Surrogate-model predictions.

Crystal, Symmetry, System, Theory, Remark, Result
monoclinic MoIn4O5, No. 13, -, ML-r2SCAN, -, maximum local moment m_max 0.89 μ_B
hexagonal CdHf2N, No. 194, -, ML-r2SCAN, -, absorptive part ε_2 of the complex permittivity for 633 nm light 18.7
tetragonal Pt2NbTe3, No. 79, -, ML-r²SCAN+rVV10, -, theoretical density 9.9 g/cc
orthorhombic MoKSbO6, No. 46, -, ML-r2SCAN, -, r²SCAN bandgap excluding SOC 3.00 eV
monoclinic Au2SrAs2, No. 11, -, ML-r2SCAN, -, energy width ΔE of the hyperbolic window 0.000 eV
trigonal Ag2SrTe2, No. 164, -, ML-r²SCAN+rVV10 and r²SCAN, -, highest longitudinal-optic (LO) polar mode frequency 154 cm⁻¹
SnP3/4H-SiC(0001) metal-semiconductor junction, -, -, ML-r²SCAN with HSE06 band edges, this method failed a lab check, p-SBH 2.48 eV
La2Au6Sn3, P-62m, -, ML-r2SCAN, -, imaginary part of the interband dielectric function at 0.5 eV 76
monoclinic Au8Sr3Sb, No. 11, -, ML-r2SCAN, -, imaginary part of the interband dielectric function at 2 eV 15.2
P-6m2 LiPd(0001) on Pnna BiTaO4(010), -, -, ML-r²SCAN+rVV10 with HSE06 band edges, this method failed a lab check, p-SBH 3.00 eV
tetragonal Bi2Hf6Te3As, No. 136, -, ML-r²SCAN+rVV10, -, resistivity–mean free path product (ρλ) 29.6 ×10⁻¹⁶ Ω m²
triclinic C18H12N6, No. 2, -, ML-r²SCAN + SOC, -, r2SCAN band gap with spin-orbit coupling 3.15 eV
rhombohedral ordered Cd0.75Zn0.25Se, No. 160, Na substituting for Cd, "ML-r²SCAN+rVV10, against HSE06's band edges", -, ionisation energy of the defect's deepest level with respect to the closer band edge 0.301 eV
hexagonal CuTi2BaGe2O10, No. 173, -, ML-r²SCAN and HSE06, -, refractive index 1.97
orthorhombic PdMgSe, No. 44, -, ML-r²SCAN+rVV10, -, cohesive energy 3.75 eV atom⁻¹
hexagonal Cu2MoBaSi2, No. 174, -, ML-r2SCAN, -, perceptual lightness L* 74.7